Within ML-HSE06, Al on Mg's site in Mg2GeO4 (Pnma) (remark: further charges may be stable) is found to have a transition level below conduction band (+1/0) of 0.4 eV. Rh5CoGe4 (P4/mmm) was studied in ML-r2SCAN, where its hydrostatic bulk modulus equals 208 GPa. Np2Sn3W4O18 (P-6m2) was studied in ML-r2SCAN+U, where its Young's modulus equals 131 GPa. In2Pt4Al (Cmmm) was studied in ML-r2SCAN, where its lowest plasmon equals 14 eV. Within ML-r2SCAN, Mg2Ta2Au (I4/mmm) is found to have a rms Fermi velocity of 5.8 ×10⁵ m/s. Within ML-r2SCAN, Mg2Ta3Ti3N2 (R3m) is found to have a reflectance (dip in reflectance) of 47 %. Nb2Ru5 (R-3m) was studied in ML-r2SCAN, where its interband ε2 (3 eV) equals 31. Within ML-r2SCAN, Ca5La3Zr4Co2Sn13 (P-3m1) is found to have a highest plasma frequency of 2.4 eV.